crystal, symmetry, case, theory, remark, result
"Si(111)/YB12 interface, with Te segregated at the interface", -, -, ML-r2SCAN, -, interface energy per unit area 1.57 J m⁻²
cubic TaNbVW, F-43m, (100) face, ML-r2SCAN, -, surface formation energy 2.92 J m⁻²
amorphous Ge32As12Sb16Se40, -, -, an ML model of a learned potential, -, dens. 4.89 g/cc
monoclinic ZrTiCo2Sb2, Pm, temperature: 300, ML-r²SCAN+rVV10, -, "isotopically pure average lattice thermal conductivity at 300 K (r2SCAN, BTE) 17.6 W/(m K)"
monoclinic RaGa4O7, C2/c, "(110) face, from the bulk band edges", ML-HSE06, -, E_vac − E_VBM 6.86 eV
orthorhombic Zn(NH3)GeO3, Pna21, nitrogen antisite on the oxygen site, ML-HSE06, further charges may be stable, ε(0/-1) − Ev 2.70 eV
monoclinic BaY4O7, C2/c, europium at the yttrium position, "an ML model of the study of a defect (r²SCAN, against HSE06's band edges)", further charges may be stable, "E_form (mid-gap Fermi level, growth conditions favoring the defect) 0.41 eV"
SiTe2 bilayer, -, -, ML-r²SCAN+rVV10, this method failed a lab check, work of separation 0.296 J m⁻²